## InAlP2(110) with a NbCr2 overlayer
ML-r2SCAN with HSE06 band edges results
remark: this method failed a lab check
n-type SBH: 0.93 eV

## Tl in Pd at 550 K
ML-r2SCAN results
GB segregation free energy: -0.28 eV

## amorphous Ge1S81Se18
ML-r2SCAN+rVV10 results
remark: a learned potential made the glass
Young's modulus E: 10.6 GPa

## a-Si0.62Mg0.29Al0.09O1.67
ML-r2SCAN results
remark: a learned potential made the glass
formation energy: -2.93 eV atom⁻¹

## cubic K2O (potassium oxide) (Fm-3m), (210) face, from the bulk band edges
ML-HSE06 results
ionisation energy: 2.69 eV

## amorphous Si49Al31Mg11Ca9 oxynitride with 17% N
ML-r2SCAN with HSE06's shift results
remark: a learned potential made the glass; this method failed a lab check
predicted Tauc bandgap Eg: 5.62 eV

## triclinic Sn2InNbCs4O10 (P-1), temperature: 300
ML-r2SCAN results
isotopically pure average lattice thermal conductivity at 300 K (r2SCAN, BTE): 1.46 W/m-K

## junction between β-Al0.75In0.25GaO3 and β-AlGaO3, strained to β-Al0.25In0.25Ga1.5O3 (010)
an ML model of a dielectric-dependent hybrid with spin–orbit coupling results
remark: this method failed a lab check
conduction-band edge of β-AlGaO3 above that of β-Al0.75In0.25GaO3: 0.53 eV

## trigonal SiDy(SO4)2·H2O (P3121)
ML-HSE06 results
ε∞: 2.63

## a-Si0.9Mg0.08Ta0.02Ox
ML-r2SCAN results
remark: a learned potential made the glass
formation energy: -2.91 eV atom⁻¹

## orthorhombic ZnLi2SiS4 (Pmn21), zinc on the silicon site (ZnSi)
ML-r2SCAN with HSE06 band edges results
remark: further charges may be stable
acceptor ionization energy (0/-): 1.31 eV

## triclinic WZn16Si15N32 (P1)
ML-r2SCANh results
heat of formation: -0.89 eV atom⁻¹

## Ho2MgSi2 (P4/mbm), (211) surface
ML-r2SCAN results
surface energy: 1.42 J/m²

## junction between GaAsSb (68.75% Sb) and Al0.625Ga0.375As0.4375Sb0.5625, strained to InP (001)
ML-HSE06 with spin–orbit coupling results
remark: this method failed a lab check
valence-band edge of GaAs0.3125Sb0.6875 above that of Al0.625Ga0.375As0.4375Sb0.5625: 0.41 eV

## hexagonal TlTaW2Te6 (thallium tantalum tungsten telluride) (P-62m)
ML-r2SCAN+rVV10 results
shear modulus μ: 21.6 GPa

## tetragonal LiBaInSb2 (lithium barium indium antimonide) (I-4m2)
ML-r2SCAN+rVV10 results
me*: 0.226 m₀

## crystalline Ru3Pt on a HfO2 substrate, interfacial oxygen 4.5 nm⁻²
ML-r2SCAN results
remark: a learned potential made the glass
rigid work of separation: 1.77 J/m²

## monoclinic BaNa4TeO6 (C2)
ML-r2SCAN results
effective mass of holes: 8.8 m₀

## orthorhombic Sr3GeTe (Pnma)
ML-HSE06 results
predicted Eg: 0.80 eV

## Si8SnS7 (Pmna), (211) surface, from the bulk band edges
ML-HSE06 results
ionisation energy: 5.65 eV

## Zr5AlIr4 (P4/mmm)
ML-r2SCAN results
ħω_p: 4.48 eV

## I4/mmm SnF4(001) on F-43m AlP(111)A
ML-r2SCAN+rVV10 with HSE06 band edges results
valence-band edge of SnF4 above that of AlP: -4.58 eV

## a-Ga0.56La0.23Al0.21Ox
ML-r2SCAN results
remark: a learned potential made the glass
formation energy: -2.79 eV atom⁻¹

## orthorhombic Ba-Mg-Pd compound BaMg2Pd (Cmcm), (001) face
ML-r2SCAN results
work function Φ: 3.08 eV

## Nb3Tl on a HfO2 substrate, interfacial oxygen 4.5 nm⁻²
ML-r2SCAN results
remark: a learned potential made the glass; this method failed a lab check
effective work function (EWF): 4.17 eV

## Rb3NpO4(OH)2·3H2O (C2/c)
ML-r2SCAN results
K0: 27.2 GPa

## orthorhombic Ti3AgP (titanium silver phosphide) (Cmcm)
ML-r2SCAN results
predicted Eg: 0.00 eV

## Rb10Co2Bi3Sb5O20 (P-1), Sb migration by the vacancy mechanism, charge: 2, path: the easiest
ML-r2SCAN on a learned potential's paths results
migration energy: 1.41 eV

## R-3m RbSmS2(10-11) on Pbca PdO2(001)
ML-r2SCAN+rVV10 with HSE06 band edges results
remark: 4f levels left out
valence-band edge of RbSmS2 above that of PdO2: 0.34 eV

## tetragonal In (indium) (I4/mmm), dilute Au dopant
ML-r2SCAN results
ΔH_sol (elemental solute reference): 0.04 eV

## a-Te0.67Ge0.17Si0.16
ML-r2SCAN results
remark: a learned potential made the glass
static relative permittivity εr: 17.1

## NbOI3 (P21/m)
ML-r2SCAN+rVV10 results
K0: 19.6 GPa